Rough figures, taken from calculations and perturbed at random

According to approximate HSE06, Ga on As's site next to a vacancy of As in zinc-blende GaAs (remark: Ga_As–v_As can rearrange into a lower defect; v_As can rearrange into a lower defect) has a binding energy (positive if they attract) (between neutral defects) of 1.45 eV.
According to approximate HSE06, B on the C site next to N in place of one C atom in C (Fd-3m) has a charge-neutral pair binding energy of 6.4 eV.
At the approximate r2SCAN level, interstitial Be with charge +2 in Cu2O (cuprite) (remark: In r2SCAN a form with the displaced host atom further from the guest, or the host further rearranged, lies up to 0.1 eV below the lowest compact form; The lowest form's or the saddle's largest moves, in the smaller cell and then in HSE06, add up to over 0.8 Å, so HSE06's value is less sure) shows a migration barrier (in all three dimensions) of 0.32 eV.
According to approximate HSE06, the Al_Ti-V_Sr pair in tetragonal SrTiO3 (I4/mcm) (remark: sensitive to the host's soft mode; the perfect host can distort, which the reference lacks; the host may rearrange around Al_Ti–v_Sr(0); the host may rearrange around v_Sr(0)) has a binding energy for all-neutral constituents of 0.7 eV.
According to approximate HSE06, Mn on Ga's site next to a vacancy of N in alpha-GaN has a binding energy (positive if they attract) (Mn_Ga(-1) + v_N(+1) → Mn_Ga–v_N(0)) of 1.11 eV.
At the approximate HSE06 level, a complex of C at an O site and a H interstitial in bixbyite In2O3 (remark: C_O–H_i(+7) may not be converged; the host may rearrange around C_O–H_i(+5); C_O–H_i(+5) may not be converged) shows a CBM-referenced depth of ε(+7/+5) of 0.76 eV.
At the approximate HSE06 level, As on the Si site paired with substitutional F on the C sublattice in 4H-SiC shows a stabilization energy of the pair in As_Si(+1) + F_C(+1) → As_Si–F_C(+2) of 0.86 eV.
At the approximate HSE06 level, the 1NN complex of the Al_Si substitutional defect with the Ge_Si substitutional defect in diamond cubic Si shows a binding energy for all-neutral constituents of -0.18 eV.
According to approximate HSE06, Y occupying one Hf site directly beside Al on the Hf sublattice in polar orthorhombic HfO2 (remark: the host may rearrange around Al_Hf–Y_Hf(+2); the host may rearrange around Al_Hf–Y_Hf(+1)) has a E_C − ε(+2/+1) of 5.8 eV.
According to approximate HSE06, As on Si's site next to interstitial F in SiGe, ordered as zinc blende (the real alloy is random) (remark: As_Si–F_i(+2) can rearrange into a lower defect; F_i(+1) can rearrange into a lower defect; F_i can rearrange into a lower defect) has an association energy for As_Si(+1) + F_i(+1) → As_Si–F_i(+2) of -0.34 eV.
At the approximate HSE06 level, Na on interstitial sites [+1] in rhombohedral YOF shows a migration barrier (within the (0 0 1) plane) of 3.78 eV.
According to approximate HSE06, a complex of N replacing an O atom and a vacancy on the O site in MgO (Fm-3m) (remark: N_O–v_O(+5) may not be converged) has a thermodynamic charge transition level (+5/+2) from the valence band of 0.54 eV.
According to approximate HSE06, the F vacancy adjacent to the Na_Ca substitutional defect in fluorite CaF2 has a neutral complex dissociation energy of 7.53 eV.
According to approximate r2SCAN, mobile interstitial Ti carrying total charge +4 in La2O3 (hexagonal) (remark: The lowest form's or the saddle's largest moves, in the smaller cell and then in HSE06, add up to over 0.8 Å, so HSE06's value is less sure) has a long-range migration barrier (within the (0 0 1) plane) of 0.94 eV.
According to approximate r2SCAN, selenium hopping via vacancies in WS2 (P63/mmc) (bulk 2H, on S's site, paired with a vacancy of S, charge 0) (remark: At the highest saddle the closed shell isn't the lowest electronic state; If the spin changes on the way, to 2 unpaired electrons, the barrier in r2SCAN could be as low as 3.18 eV; If the spin changes on the way, to 2 unpaired electrons, the barrier in HSE06 could be as low as 3.23 eV) has a kinetic barrier to long-range diffusion (within the (0 0 1) plane) of 3.05 eV.
At the approximate HSE06 level, boron on the silicon site paired with boron replacing a silicon atom in Si2N2O (Cmc21) (remark: the host may rearrange around B_Si–B_Si(0)) shows a complex binding energy, B_Si(0) + B_Si(0) → B_Si–B_Si(0) of 1.16 eV.
At the approximate HSE06 level, the B_Al-Mg_Al pair in wurtzite AlN (P63mc) shows a binding energy associated with B_Al(0) + Mg_Al(-1) → B_Al–Mg_Al(-1) of 0.03 eV.
According to approximate r2SCAN, interstitial Au atoms carrying total charge -1 in Al2O3 (R-3c) (corundum) (remark: In r2SCAN a form with the displaced host atom further from the guest, or the host further rearranged, lies up to 0.1 eV below the lowest compact form) has a hopping barrier for long-range diffusion (in all three dimensions) of 1.22 eV.
At the approximate r2SCAN level, Br(i)(-1) in LiTaO3 (R3c) (rhombohedral) (remark: In r2SCAN another form that isn't compact lies up to 0.5 eV below the one that the barrier counts from; The lowest form's or the saddle's largest moves, in the smaller cell and then in HSE06, add up to over 0.8 Å, so HSE06's value is less sure) shows a long-range migration barrier (in all three dimensions) of 1.15 eV.
At the approximate r2SCAN level, Si_i with charge +2 in CdTe (zinc-blende) shows a long-range migration barrier (in all three dimensions) of 0.61 eV.
At the approximate HSE06 level, a single Ge vacancy adjacent to one As atom in place of a host Ge atom in rutile GeO2 (remark: As_Ge–v_Ge(+1) can rearrange into a lower defect; the host may rearrange around As_Ge–v_Ge(+1); As_Ge–v_Ge can rearrange into a lower defect; v_Ge(0) can rearrange into a lower defect; the host may rearrange around v_Ge(0); v_Ge can rearrange into a lower defect) shows a fixed-charge binding energy (q = +1) of 0.26 eV.
At the approximate HSE06 level, Ge in interstitial configuration in charge state +2 in In0.5Ga0.5As, with In and Ga in alternate (001) planes (the real alloy is mostly random) shows a migration enthalpy (within the (0 0 1) plane) of 1.3 eV.
At the approximate HSE06 level, silicon replacing a gallium atom beside gallium on the zinc site in InGaZnO4 (P2/m) (an ordered alloy) shows a binding energy evaluated at the conduction band's bottom of -0.08 eV.
According to approximate HSE06, a complex of a N_O substitution and substitutional N on the O sublattice in cubic Sc2O3 (Ia-3) has a +1/-2 transition level relative to the CBM (downward) of 2.69 eV.